Crystal & Space group & Functional & Strongest infrared line's intensity [km/mol] \\
\hline
TlBiF6 & No. 2 & ML-r²SCAN+U and HSE06 & 643 \\
BaZr4(PO4)6 & No. 148 & ML-DFT-r2SCAN & 10453 \\
Y3CuSiS7 & P63 & ML-DFT-r2SCAN & 1393 \\
PbCa2WN4 & Pbca & ML-DFT-r2SCAN & 1639 \\
Sn3TeSeS & P21/m & ML-DFT-r2SCAN & 871 \\
Cs3Mo2O8H & C2/m & ML-DFT-r2SCAN & 2479 \\
Ac8Pa4Zn3CoO24 & I-4 & ML-DFT-r2SCAN & 4477 \\
Ga4SbAs3 & No. 215 & ML-r²SCAN+rVV10 and r²SCAN & 1024 \\
MnGa2Te3O & No. 1 & ML-r²SCAN+rVV10 and PBEsol+U & 676 \\
Cd4TeSeS2 & No. 121 & ML-r²SCAN+rVV10 and r²SCAN & 658 \\
RbTlO2 & No. 166 & ML-DFT-r2SCAN & 1767 \\
SnTa2O6 & P-1 & ML-DFT-r2SCAN & 2105 \\
In3HgP5 & I-42d & ML-DFT-r2SCAN & 548 \\
Sc4AlN5 & P2 & ML-DFT-r2SCAN & 3549 \\
Ca2InNbO6 & No. 166 & ML-DFT-r2SCAN & 2678 \\
CuZnPdO4 & No. 74 & ML-r²SCAN and HSE06 & 929 \\
orthorhombic GdMn2O5 & - & ML-r²SCAN+U and HSE06 & 1521 \\
LaHO3 & No. 14 & ML-r²SCAN+U and PBEsol+U & 712 \\
Zr8Se3SN8 & No. 2 & ML-DFT-r2SCAN & 6478 \\
LaB2Se2S2 & No. 225 & ML-r²SCAN+rVV10 and r²SCAN & 1237 \\
CaCrH5 & P21/c & ML-DFT-r2SCAN & 1784 \\
CsTa2AgO6 & No. 2 & ML-DFT-r2SCAN & 1824 \\
Ga2TaO5 & I4/m & ML-r²SCAN+U and HSE06 & 2053 \\
Bi2ScCrO6 & P21/c & ML-r²SCAN+U and HSE06 & 1405 \\
Ca3Nb2Al4Sb6O33 & No. 2 & ML-DFT-r2SCAN & 3167 \\
Ba2Li4Ge2Rh2O11 & No. 11 & ML-DFT-r2SCAN & 1403 \\
Ba(HSeO3)2 & No. 2 & ML-r²SCAN+rVV10 and r²SCAN & 3288 \\
Rb2AgAuCl6 & I4/mmm & ML-r²SCAN+rVV10 and r²SCAN & 271 \\
RbCO2 & No. 167 & ML-DFT-r2SCAN & 2167 \\
Ni2SnO4 & No. 227 & ML-DFT-r2SCAN & 1956 \\
Mn2Te16S5O & No. 2 & ML-PBEsol+U & 2256 \\
SbScO4 & P-1 & ML-DFT-r2SCAN & 774 \\